Estimates from a network trained on simulations for possibly hypothetical materials.

BaSiTeSe$_{2}$ (Pnma), temperature: 300 by ML-DFT (r2SCAN) => directionally averaged lattice thermal conductivity κ$_{l}$ at 300 K for a monoisotopic composition (Peierls–Boltzmann equation, r2SCAN) 0.66 W/m-K
Er$_{2}$Ba$_{3}$O$_{5}$Cl$_{2}$ (I4/mmm), calculated at 300 K by ML-r²SCAN+U => isotopically pure κ$_{ph}$ 1.77 W/m-K
Mn5Tl4Ni2SeO17 (Fmm2), at 300 K by ML-r²SCAN+U => isotopically pure κ$_{ph}$ 1.88 W/m-K
MgK$_{4}$P$_{14}$ (C2/c), calculated at 300 K by ML-DFT (r2SCAN) => isotopically pure κ$_{ph}$ 0.40 W/m-K
ZnCu$_{2}$GeO$_{4}$ (P2/m), temperature: 300 by ML-DFT (r2SCAN) => directionally averaged lattice thermal conductivity κ$_{l}$ at 300 K for a monoisotopic composition (Peierls–Boltzmann equation, r2SCAN) 15.6 W/m-K
Zr$_{4}$HgO$_{9}$ (C2/m) by ML-DFT (r2SCAN) => directionally averaged lattice thermal conductivity κ$_{l}$ at 300 K for a monoisotopic composition (Peierls–Boltzmann equation, r2SCAN) 3.6 W/m-K
Sn$_{3}$BeCa$_{2}$P$_{6}$ (I$\bar{4}$2d) by ML-r²SCAN+rVV10 => directionally averaged lattice thermal conductivity κ$_{l}$ at 300 K for a monoisotopic composition (Peierls–Boltzmann equation, r2SCAN) 1.61 W/m-K
SrTiB$_{2}$O$_{6}$ (R$\bar{3}$), calculated at 300 K by ML-DFT (r2SCAN) => isotopically pure κ$_{ph}$ 5.4 W/m-K
InBeNa$_{3}$Si$_{2}$O$_{8}$ (P2$_{1}$2$_{1}$2), calculated at 300 K by ML-DFT (r2SCAN) => isotopically pure κ$_{ph}$ 3.4 W/m-K
Sr$_{3}$Ge$_{2}$O$_{7}$ (P4$_{2}$/mnm), temperature: 300 by ML-DFT (r2SCAN) => directionally averaged lattice thermal conductivity κ$_{l}$ at 300 K for a monoisotopic composition (Peierls–Boltzmann equation, r2SCAN) 4.7 W/m-K
Cs$_{2}$ZrI$_{6}$O$_{18}$ (R$\bar{3}$), calculated at 300 K by ML-DFT (r2SCAN) => isotopically pure κ$_{ph}$ 0.99 W/m-K
BaCdC$_{2}$O$_{6}$ (R$\bar{3}$), calculated at 300 K by ML-DFT (r2SCAN) => isotopically pure κ$_{ph}$ 1.37 W/m-K